Estimates for ideal, clean interfaces

estimated r²SCAN+rVV10 run on Pt(001) on a NbO(110) (niobium monoxide type) substrate (remark: this method has passed no lab check, and failed one on pairs that react) finished: work of interfacial separation per unit area = 3.91 J m-2
estimated r²SCAN+rVV10 run on P6₃/mmc VP(101̄0) deposited on P6₃/mmc Nb₂AlC(0001) finished: interface separation energy = 4.02 J m-2
estimated r²SCAN+rVV10 run on Fm3̄m Ag(100) deposited on P6₃/mmc Zr(101̄1) finished: interface separation energy = 2.85 J m-2
estimated r²SCAN+rVV10 run on Cmce CoGe₂(110) deposited on Pm3̄m ZrIr₃(110) finished: interface separation energy = 4.46 J m-2
estimated r²SCAN+rVV10 run on Ibam SiS₂(100) deposited on Cmc2₁ Mg₂PN₃(100) finished: interface separation energy = 0.33 J m-2
estimated r²SCAN+rVV10 run on Pmmn Ag₃Sn(001) deposited on Pbam Ru₅Si₃(100) finished: interface separation energy = 2.75 J m-2
estimated r²SCAN+rVV10 run on P2₁/c Ba₃As₁₄(011) deposited on I4₁/amd HfSiO₄(101) finished: interface separation energy = 0.55 J m-2
estimated r²SCAN+rVV10 run on P-3m1 Nd2O3(0001) on P63/mmc InGaO3(0001) finished: interface separation energy = 1.36 J m-2
estimated r²SCAN+rVV10 run on P6̄m2 WC(101̄0) deposited on P4̄2₁m BaSe₃(101) (remark: this method failed a lab check: work of separation) finished: interface separation energy = 0.91 J m-2
estimated r²SCAN+rVV10 run on P6₃/mmc Nb₂AlC(0001) deposited on F4̄3m GaAs(111)B (remark: this method failed a lab check: work of separation) finished: interface separation energy = 3.64 J m-2
estimated r²SCAN+rVV10 run on Fm3̄m Ag(111) deposited on Pm3̄m SmRh(111) finished: interface separation energy = 2.41 J m-2
estimated r²SCAN+rVV10 run on Fm3̄m Ir(100) deposited on Pnma BaCl₂(100) (remark: this method failed a lab check: work of separation) finished: interface separation energy = 0.8 J m-2
estimated r²SCAN+rVV10 run on Zn(0001) on a C(001) (diamond structure) substrate (remark: this method failed its lab check) finished: work of interfacial separation per unit area = 1.61 J m-2
estimated r²SCAN+rVV10 run on Y(0001) on Ta2O5(100) (B-type pentoxide structure) (remark: this method failed a lab check: a work of adhesion's change between two substrates) finished: work of interfacial separation per unit area = 2.42 J m-2
estimated r²SCAN+rVV10 run on Imm2 Cu₂SnTe₃(010) deposited on Fm3̄m Al(111) finished: interface separation energy = 0.89 J m-2
estimated r²SCAN+rVV10 run on I4₁/amd BaCu₂O₂(001) deposited on Fm3̄m CeO₂(110) finished: interface separation energy = 1.35 J m-2
estimated r²SCAN+rVV10 run on Cmc2₁ Cs₂Se₃(010) deposited on Pm3̄m CsCl(100) finished: interface separation energy = 0.41 J m-2
estimated r²SCAN+rVV10 run on Imm2 Cu₂GeTe₃(101) deposited on R3̄m PtCoO₂(0001) finished: interface separation energy = 3.27 J m-2
estimated r²SCAN+rVV10 run on P6₃/mmc Ho(0001) deposited on P4₂/mnm TiO₂(101) (remark: this method failed a lab check: work of separation) finished: interface separation energy = 3.03 J m-2
estimated r²SCAN+rVV10 run on P6₃/mmc Ti₂InN(0001) deposited on P6₃/mmc CrSb(101̄0) finished: interface separation energy = 3.1 J m-2
estimated r²SCAN+rVV10 run on P3̄m1 Ti₂O(011̄1) deposited on R3̄m Al₄C₃(0001) (remark: this method failed a lab check: work of separation) finished: interface separation energy = 1.76 J m-2
estimated r²SCAN+rVV10 run on R3̄m Sb(0001) deposited on I4/mmm TiAl₃(001) finished: interface separation energy = 1.7 J m-2
estimated r²SCAN+rVV10 run on Fm3̄m Ni(111) deposited on Fm3̄m YH₂(110) finished: interface separation energy = 2.43 J m-2
estimated r²SCAN+rVV10 run on Pm3̄m Ti₃AlC(100) deposited on P6/mmm YSi₂(112̄0) finished: interface separation energy = 2.8 J m-2